Compound, Method, Remark, Electron Schottky barrier [eV]
Mg (10-10)/GaS (0001) Schottky contact, ML-r2SCAN+rVV10 with HSE06 band edges, this method failed a lab check, 0.19